Surrogate-model predictions

interface between CuZn(110) and scheelite-type CaMoO4(112) by ML-estimated r²SCAN+rVV10 (remark: this method failed a lab check: a work of adhesion's change between two substrates) => work of separation 0.52 J/m2
Pm-3m TbMg(110) on P42/mnm MgF2(110) by ML-estimated r²SCAN+rVV10 (remark: this method failed a lab check: work of separation) => work of separation 1.03 J/m2
Pm-3m CsPbF3(100) on I4/mmm SrO2(001) by ML-estimated r²SCAN+rVV10 => work of separation 0.55 J/m2
P2_1/m Bi2In4S9(100) covered by F-43m ZnSe(100) by ML-estimated r²SCAN+rVV10 => work of separation 0.35 J/m2
Immm V3B4(001) covered by Pnma ZrPtGe(100) by ML-estimated r²SCAN+rVV10 => work of separation 4.11 J/m2
P4/mmm BaNb4O6(100) on Ibam SiSe2(110) by ML-estimated r²SCAN+rVV10 (remark: this method failed a lab check: work of separation) => work of separation 0.48 J/m2
Pnma Ni3B(001) covered by P2_12_12 Pd7Se4(100) by ML-estimated r²SCAN+rVV10 => work of separation 3.49 J/m2
P6222 NbGe2(10-11) on R-3 MnTiO3(01-12) by ML-estimated r²SCAN+rVV10 (remark: this method failed a lab check: work of separation) => work of separation 1.41 J/m2
Fm-3m BaS(100) covered by P4_2/mnm IrO2(110) by ML-estimated r²SCAN+rVV10 (remark: this method failed a lab check: work of separation) => work of separation 1.19 J/m2
I4/mmm ZrH2(101) on Ibam Ba2ZnBi2(011) by ML-estimated r²SCAN+rVV10 (remark: this method failed a lab check: work of separation) => work of separation 1.03 J/m2
Fm-3m YH2(111) covered by Pm-3m TiTc(111) by ML-estimated r²SCAN+rVV10 => work of separation 2.5 J/m2
Im-3m Na(100) covered by Pm-3n Nb3Au(110) by ML-estimated r²SCAN+rVV10 => work of separation 1.4 J/m2